Approximate values from a learned model for materials that may not exist (not first-principles results).

Calculations on triclinic Tl₂InTiBr₆ (P1̄) with ML-r2SCAN+rVV10 yield an effective hole mass of 2.7 mₑ. Calculations on tetragonal Sr₃TiO₅ (P4/mmm) with ML-r2SCAN yield an effective hole mass of 1.5 mₑ. With ML-r2SCAN, we obtain for Sr3As2PbO9 (R-3m) an effective hole mass of 1.9 mₑ. With ML-r2SCAN+rVV10, we obtain for LiBiPaS4 (Imma) an effective hole mass of 14 mₑ. With ML-r2SCAN, we obtain for rhombohedral Na₄ScIn₃S₈ (R3̄m) an effective hole mass of 1.1 mₑ. Calculations on trigonal ordered PbBTe₀.₅S₁.₅ (P3̄m1) with ML-r2SCAN yield an effective hole mass of 0.5 mₑ. Calculations on Mo2(SeO3)(SeO4)(TeO3) (P21/c) with ML-r2SCAN yield an effective hole mass of 4 mₑ. With ML-r2SCAN+rVV10, we obtain for monoclinic RbTlAgI₃ (C2) an effective hole mass of 1.6 mₑ. Calculations on LiBaIrF6 (P-31c) with ML-r2SCAN yield an effective hole mass of 23 mₑ. With ML-r2SCAN, we obtain for rhombohedral LaCu₃Se₃ (R3̄) an effective hole mass of 0.7 mₑ. With ML-r2SCAN, we obtain for tetragonal SrCr₂O₇ (strontium dichromate) (P4₂/nmc) an effective hole mass of 13 mₑ. With ML-r2SCAN+rVV10, we obtain for triclinic HgAg₂TiSe₃S (P1) an effective hole mass of 0.9 mₑ. With ML-r2SCAN, we obtain for hexagonal AcMgAl₁₁O₁₉ (P6₃mc) an effective hole mass of 3 mₑ. Calculations on rhombohedral Ba₂CuO₂F (R3̄m) with ML-r2SCAN yield an effective hole mass of 14 mₑ. With ML-r2SCAN+U, we obtain for rhombohedral FeCo₃F₁₂ (R3̄c) an effective hole mass of 10 mₑ. With ML-r2SCAN+rVV10, we obtain for orthorhombic CH₃N₂OCs (Pbca) an effective hole mass of 10 mₑ. With ML-r2SCAN+rVV10, we obtain for rhombohedral Bi₂TeS₂ (R3m) an effective hole mass of 0.7 mₑ. With ML-r2SCAN+rVV10, we obtain for monoclinic Ba₂AgScTe₄ (P2/m) an effective hole mass of 0.4 mₑ. Calculations on trigonal TlYMgCl₆ (P3̄1c) with ML-r2SCAN+rVV10 yield an effective hole mass of 1.0 mₑ. Calculations on monoclinic RbIn₅S₈ (C2/m) with ML-r2SCAN yield an effective hole mass of 1.4 mₑ. With ML-HSE06 with spin-orbit coupling where it matters, averaged at 300 K, we obtain for orthorhombic Al₂Te₂S (Pmmn) a HSE06 mean hole effective mass mh* of 0.7 mₑ. With ML-r2SCAN, we obtain for monoclinic Cd₃Cu₉Br₈Cl₁₆ (C2) an effective hole mass of 6 mₑ. With ML-r2SCAN+rVV10, we obtain for monoclinic Sr₆Bi₂AsN (P2₁/c) an effective hole mass of 0.7 mₑ. With ML-r2SCAN+U, we obtain for monoclinic Rb₃Fe₂AsS₂O₁₀ (Pm) an effective hole mass of 18 mₑ.